Pt2AuZn3 (P-3m1)
functional: ML-DFT-r2SCAN
interband part of Im ε(ω) at a photon energy of 0.75 eV: 43.0

Zn2Y2Ba (Cmmm, no. 65)
functional: ML-DFT-r2SCAN
interband part of Im ε(ω) at a photon energy of 0.75 eV: 38.9